Surrogate-model predictions

Ti2N (210) (P42/mnm) on TaRu (110) (P4/mmm) by ML-estimated r2SCAN+rVV10 -> work of separation 4.3 J m-2
LaSn3 (100) (Pm-3m) on YCu5 (10-10) (P6/mmm) by ML-estimated r2SCAN+rVV10 -> work of separation 2.3 J m-2
Mo2N (001) (I41/amd) on AuZn (100) (Pm-3m) by ML-estimated r2SCAN+rVV10 -> work of separation 2.6 J m-2
Pnma PtSi(011) on Pbam Ti9Se2(010) by ML-estimated r2SCAN+rVV10 -> work of separation 2.3 J m-2